Estimates, from a fitted model

# ML-estimated thermal conductivity κ [W/mK]; ML-estimated formation enthalpy [eV/atom]; ML-estimated volume per atom V₀ [Å³]; ML-estimated melting temperature [K]
Co2Si3 | 26 -0.39 12.14 1500
NiAs3 | 16 -0.19 17.59 1000
FeP3 | 18 -0.41 13.95 1500
Tl5(GeS)2 | 3.6 -0.21 26.8 640
Gd3.2Ga4.8O12 | 6.3 -2.92 11.92 2100
Ta6NiO2 (P-62m) | 11 -0.99 14.39 2300
La4Cr2Ga5 | 1.8 -0.51 23.2 1300
MgI4 | 0.74 -0.71 38.5 570